Machine-learning estimates, not calculations

Formula & System & Method & Binding energy with the Fermi level at mid-gap [eV] \\
\hline
corundum (Al2O3) & selenium at an oxygen site beside nitrogen at an oxygen site & ML-HSE06 & 0.05 \\